bilayer of MgTl<sub>2</sub>S<sub>4</sub> by ML-r²SCAN+rVV10 (remark: this method failed a lab check) -> work of adhesion (W<sub>ad</sub>) 0.307 J/m2
bilayer of Bi<sub>2</sub>TeSe<sub>2</sub> by ML-r²SCAN+rVV10 (remark: this method failed a lab check) -> work of adhesion (W<sub>ad</sub>) 0.291 J/m2
bilayer of Hf<sub>2</sub>PTe<sub>2</sub> by ML-r²SCAN+rVV10 (remark: this method failed a lab check) -> work of adhesion (W<sub>ad</sub>) 0.355 J/m2
bilayer AcAgP2S6 by ML-r²SCAN+rVV10 (remark: this method failed a lab check) -> work of adhesion (W<sub>ad</sub>) 0.256 J/m2
bilayer of VO(OH)<sub>2</sub> by ML-r²SCAN+rVV10 (remark: this method failed a lab check) -> work of adhesion (W<sub>ad</sub>) 0.933 J/m2
bilayer of Zr<sub>2</sub>PTe<sub>2</sub> by ML-r²SCAN+rVV10 (remark: this method failed a lab check) -> work of adhesion (W<sub>ad</sub>) 0.361 J/m2
bilayer of YS<sub>2</sub>Br<sub>2</sub> by ML-r²SCAN+rVV10 (remark: this method failed a lab check) -> work of adhesion (W<sub>ad</sub>) 0.197 J/m2
bilayer of GeTe<sub>2</sub> by ML-r²SCAN+rVV10 (remark: this method failed a lab check) -> work of adhesion (W<sub>ad</sub>) 0.334 J/m2
bilayer of PdO<sub>2</sub> by ML-r²SCAN+rVV10 (remark: this method failed a lab check) -> work of adhesion (W<sub>ad</sub>) 0.384 J/m2
bilayer LaTaI by ML-r²SCAN+rVV10 (remark: this method failed a lab check) -> work of adhesion (W<sub>ad</sub>) 0.293 J/m2
bilayer of NiS<sub>2</sub> by ML-r²SCAN+rVV10 (remark: this method failed a lab check) -> work of adhesion (W<sub>ad</sub>) 0.448 J/m2
bilayer of CrO<sub>3</sub> by ML-r²SCAN+rVV10 (remark: this method failed a lab check) -> work of adhesion (W<sub>ad</sub>) 0.283 J/m2